Na₃SrB₅O₁₀ (No. 2) by ML-r2SCAN → hole effective mass 12 m_0
K3BI6 (C2/m) by ML-r2SCAN → hole effective mass 2.0 m_0
C₁₂H₈AgCl₂O₄ (No. 14) by ML-r2SCAN+rVV10 → hole effective mass 6 m_0
Cs₂GeF₆ (cesium hexafluorogermanate) (No. 164) by ML-r2SCAN → hole effective mass 24 m_0
Sr₂CdUS₆ (No. 12) by ML-r2SCAN+rVV10 → hole effective mass 1.4 m_0
RbRuF₄ (No. 88) by ML-r2SCAN → hole effective mass 26 m_0
YScF6 (Fm-3m) by ML-r2SCAN → hole effective mass 5 m_0
ordered Ba₀.₂Sr₀.₈O (No. 87) by ML-r2SCAN+rVV10 → hole effective mass 1.4 m_0
K₂BaF₄ (No. 62) by ML-r2SCAN → hole effective mass 11 m_0
PbMn₂F₆ (No. 31) by ML-r2SCAN+U → hole effective mass 13 m_0
AlTl₂NiRhS₆ (No. 4) by ML-r2SCAN → hole effective mass 2.1 m_0
AcInF₆ (No. 225) by ML-r2SCAN → hole effective mass 4 m_0
Tl(CO3)F (P212121) by ML-r2SCAN → hole effective mass 6 m_0
Li₃NbS₄ (No. 42) by ML-r2SCAN+rVV10 → hole effective mass 1.2 m_0
N₂₂H₁₇Zn (No. 4) by ML-r2SCAN+rVV10 → hole effective mass 18 m_0
K₄Sb₂O (No. 139) by ML-r2SCAN+rVV10 → hole effective mass 1.5 m_0